Q: What does ML-r2SCAN with HSE06 band edges give for the Rh₃Se₈–Si(001) interface (remark: this method failed a lab check)?
A: The electron barrier is 0.3 eV.